## IrO<sub>2</sub>(110)/1L PtTe<sub>2</sub> junction
ML-r2SCAN+rVV10 with HSE06 band edges results
remark: this method failed a lab check
electron barrier: 0.81 eV

## Mo(111)/1L antimonene junction
ML-r2SCAN+rVV10 with HSE06 band edges results
remark: this method failed a lab check
electron barrier: 1.03 eV

## TiN(110)/1L MoSi<sub>2</sub>N<sub>4</sub> junction
ML-r2SCAN+rVV10 with HSE06 band edges results
remark: this method failed a lab check
electron barrier: -0.09 eV

## NiTe<sub>2</sub>/1L MoTe<sub>2</sub> junction
ML-r2SCAN+rVV10 with HSE06 band edges results
remark: this method failed a lab check
electron barrier: 0.74 eV

## monolayer ZrSe3 on Ca2N
ML-r2SCAN+rVV10 with HSE06 band edges results
remark: this method failed a lab check
electron barrier: 0.23 eV

## TiC(100)/1L h-BN junction
ML-r2SCAN+rVV10 with HSE06 band edges results
remark: this method failed a lab check
electron barrier: 3.08 eV

## Td-MoTe<sub>2</sub>/1L WSi<sub>2</sub>N<sub>4</sub> junction
ML-r2SCAN+rVV10 with HSE06 band edges results
remark: this method failed a lab check
electron barrier: 1.68 eV

## NbC(100)/1L Bi<sub>2</sub>Se<sub>3</sub> junction
ML-r2SCAN+rVV10 with HSE06 band edges results
remark: this method failed a lab check
electron barrier: -0.89 eV

## In(001)/1L PbI<sub>2</sub> junction
ML-r2SCAN+rVV10 with HSE06 band edges results
remark: this method failed a lab check
electron barrier: -0.20 eV

## W(110)/1L SnSe junction
ML-r2SCAN+rVV10 with HSE06 band edges results
remark: this method failed a lab check
electron barrier: 0.74 eV

## RuAl(110)/1L WSe<sub>2</sub> junction
ML-r2SCAN+rVV10 with HSE06 band edges results
remark: this method failed a lab check
electron barrier: 0.86 eV

## TaS<sub>2</sub>/1L PdSe<sub>2</sub> junction
ML-r2SCAN+rVV10 with HSE06 band edges results
remark: this method failed a lab check
electron barrier: 1.82 eV